Estimates for ideal, clean interfaces

ML-estimated r2SCAN+rVV10 run on α-W(110) covered by tetragonal NbPd3(112) finished: work of separation = 4.7 J/m^2
ML-estimated r2SCAN+rVV10 run on tetragonal CoPt(001) covered by orthorhombic Ir2Si(100) finished: work of separation = 5 J/m^2